## trigonal GaPO4(0001)/cubic BaSnO3(110) heterostructure
ML-r2SCAN+rVV10 with HSE06 band edges results
valence offset (film less substrate): -1.12 eV

## rhombohedral MgPSe3(0001)/rhombohedral Bi2Te3(0001) heterostructure
ML-r2SCAN+rVV10 with HSE06 band edges results
valence offset (film less substrate): -1.26 eV

## half-Heusler YNiSb(110)/wurtzite-kesterite Ag2ZnSiS4(010) heterostructure
ML-r2SCAN+rVV10 with HSE06 band edges results
valence offset (film less substrate): 1.84 eV

## orthorhombic MgSiN2(010)/rhombohedral Ga2O3(01-12) heterostructure
ML-r2SCAN+rVV10 with HSE06 band edges results
valence offset (film less substrate): 0.99 eV

## cubic CaTe(100)/rhombohedral Sr2NI(0001) heterostructure
ML-r2SCAN+rVV10 with HSE06 band edges results
valence offset (film less substrate): 1.48 eV

## tetragonal PtS(100)/cubic GeTe(111) heterostructure
ML-r2SCAN+rVV10 with HSE06 band edges results
valence offset (film less substrate): -0.80 eV

## orthorhombic Ag3AsS4(010)/monoclinic TiS3(001) heterostructure
ML-r2SCAN+rVV10 with HSE06 band edges results
valence offset (film less substrate): -0.25 eV

## Fm-3m CaSe(100) on P21/m ZrSe3(001)
ML-r2SCAN+rVV10 with HSE06 band edges results
valence offset (film less substrate): 0.55 eV

## cubic RuSe2(100)/cubic MgSe(100) heterostructure, lattice match 2
ML-r2SCAN+rVV10 with HSE06 band edges results
valence offset (film less substrate): 0.28 eV

## cubic IrP3(100)/A-Nd2O3(0001) heterostructure
ML-r2SCAN+rVV10 with HSE06 band edges results
remark: 4f levels left out
valence offset (film less substrate): 3.09 eV

## Pm-3m Rb3AuO(100) on F-43m AlP(100)
ML-r2SCAN+rVV10 with HSE06 band edges results
valence offset (film less substrate): 0.62 eV

## 4H-CdBr2(0001) [4H polytype]/hexagonal WSe2(0001) heterostructure
ML-r2SCAN+rVV10 with HSE06 band edges results
valence offset (film less substrate): -2.78 eV

## F-43m ScNiSb(110) on P3221 SiO2(01-11)
ML-r2SCAN+rVV10 with HSE06 band edges results
valence offset (film less substrate): 4.90 eV

## tetragonal PtS(110)/tetragonal NaMgAs(001) heterostructure, lattice match 2
ML-r2SCAN+rVV10 with HSE06 band edges results
valence offset (film less substrate): -0.09 eV

## orthorhombic antiperovskite Ba3GeO(010)/orthorhombic Zn2SnO4(101) [spinel (111)] heterostructure
ML-r2SCAN+rVV10 with HSE06 band edges results
valence offset (film less substrate): 3.18 eV

## R-3m AgInO2(01-12) on I4/mmm Ca4P2O(001)
ML-r2SCAN+rVV10 with HSE06 band edges results
valence offset (film less substrate): -1.33 eV

## I-42m Cu2CdSnS4(001) on P-3m1 Mg3Sb2(0001), fit 3
ML-r2SCAN+rVV10 with HSE06 band edges results
valence offset (film less substrate): -1.19 eV

## tetragonal SrMoO4(101)/tetragonal Sr3SiO5(110) heterostructure
ML-r2SCAN+rVV10 with HSE06 band edges results
valence offset (film less substrate): -2.09 eV

## tetragonal ThOS(001)/cubic Ge(100) heterostructure, lattice match 4
ML-r2SCAN+rVV10 with HSE06 band edges results
valence offset (film less substrate): -2.10 eV

## chalcopyrite MgGeAs2(001)/cubic Cu3NbSe4(110) heterostructure
ML-r2SCAN+rVV10 with HSE06 band edges results
valence offset (film less substrate): 0.58 eV

## tetragonal AcOBr(001)/orthorhombic Rb2PtS2(011) heterostructure
ML-r2SCAN+rVV10 with HSE06 band edges results
valence offset (film less substrate): -3.84 eV

## cubic Li2S(111)/chalcopyrite MgGeP2(100) heterostructure
ML-r2SCAN+rVV10 with HSE06 band edges results
valence offset (film less substrate): -1.33 eV

## Pm-3m KHgF3(100) on C2/c MgGeO3(110)
ML-r2SCAN+rVV10 with HSE06 band edges results
valence offset (film less substrate): 0.50 eV

## I4/mmm Rb2HgO2(001) on Pnma SrZnO2(001)
ML-r2SCAN+rVV10 with HSE06 band edges results
valence offset (film less substrate): 0.51 eV